RhCdB5O10 [P21/c] (at 300 K) was studied in ML-DFT (r2SCAN), where its lattice thermal conductivity in 100 nm grains equals 4.27 W/(m K). Within ML-DFT (r2SCAN), rhombohedral Ni4CuGe3 [#166] is found to have a lowest plasma frequency of 4.93 eV. orthorhombic Tb2MnSbTe8 [#72] was studied in ML-r2SCAN+rVV10, where its cohesive energy with spin-orbit coupling equals 3.45 eV/atom. rhombohedral CuInTi4S8 [#160] was studied in ML-DFT (r2SCAN), where its rms Fermi velocity equals 1.47 ×10⁵ m/s. triclinic C18H30Cl2N6O8 [#2] was studied in ML-r2SCAN+rVV10 shifted to the HSE06 gap, where its direct absorption at 589 nm equals 0.0 per μm. Within ML-DFT (r2SCAN), triclinic ThOsSiO [#2] is found to have an elastic constant (C13) of 105 GPa. Within ML-DFT (r2SCAN), Sr4Ac2Cu2O9 [P-4n2] is found to have a predicted least direct gap of 1.35 eV. rhombohedral Zr9Al7Fe14Pd6 [#166] was studied in ML-DFT (r2SCAN), where its interband ε2 (0.5 eV) equals 82.